Approximate values from a learned model for possibly hypothetical materials (not simulated directly):

With ML-r²SCAN, we obtain for tetragonal Ca2 Co3 Mg4 Pt3 Y4 (I-4m2) a Poisson ratio (ν) of 0.310.